amorphous Zn51Ge36Si13 oxide by ML-r²SCAN+rVV10 (remark: a learned potential made the glass) => elastic modulus (E) 77 GPa
Ru2SnCu3Ti2Hf2 (space group #1), interstitial titanium (Ti_i) diffusion, path: the easiest by ML-r²SCAN on a learned potential's paths => migration energy 0.61 eV
SnDy2S (space group #15) by ML-r²SCAN => room-temperature resistivity 40.7 μΩ-cm
Th5As4Se (space group Immm) by ML-r²SCAN+rVV10 => predicted band gap Eg 0.00 eV
C16H13NO2 (space group #2) by ML-HSE06 => high-frequency dielectric constant 3.07
a-Ga84Si16 by ML-HSE06 (remark: a learned potential made the glass) => predicted Eg excluding tail states 2.02 eV
AuCd2LiS4 (space group #65) by ML-r²SCANh => high-frequency dielectric constant 8.2
PtPdFe2Zr4 (space group #10) by ML-r²SCAN => Drude plasma frequency 3.40 eV